Estimates, from a fitted model

# ML-estimated band gap [eV]
CdSe0.94S0.06 1.7
Cs6Ge2P4Se13 1.9
Nd3SiS6I 2.7
NaLa0.37In1.63S3.5 2.5
Fe2NaS3 0.8
Zn2As4SeO10 3.6
NiAl2S4 1.5
La1.6Ce0.4BaRuO6 1.1
Li1.8Na0.2O 6.5
InP0.86Sb0.14 1.0
Cu3B0.147N0.833O0.05 1.3
Hg0.88Mn0.12Te 0.44
GaAl3Sr3Sb3P3 1.0
CrSrS2 1.4
NaB2Ir3O8 2.0
Sn2Zn3Rb2O8 3.3